Surrogate-model predictions

## R-3c Al2O3(0001) on P63/mmc K3As(0001)
ML-r2SCAN+rVV10 results
work of separation per unit area: 1.21 J/m²

## SrZn2As2 (10-11) with a NaBr (100) overlayer
ML-r2SCAN+rVV10 results
work of separation per unit area: 0.44 J/m²

## Fm-3m TiC(100) on Pmmn TaNi3(010)
ML-r2SCAN+rVV10 results
work of separation per unit area: 4.59 J/m²

## CdCN2 (11-20) with a SrS (100) overlayer
ML-r2SCAN+rVV10 results
work of separation per unit area: 0.64 J/m²

## CuSbS2 (001) with a Mg2SiO4 (101) overlayer
ML-r2SCAN+rVV10 results
work of separation per unit area: 1.14 J/m²

## FeSe2 (101) with a NbIr (100) overlayer
ML-r2SCAN+rVV10 results
remark: this method failed a lab check: work of separation
work of separation per unit area: 2.79 J/m²

## LaS (100) with a La2BiO2 (101) overlayer
ML-r2SCAN+rVV10 results
work of separation per unit area: 1.07 J/m²

## Er (0001) with a tetragonal MoO2 (100) overlayer
ML-r2SCAN+rVV10 results
work of separation per unit area: 4.44 J/m²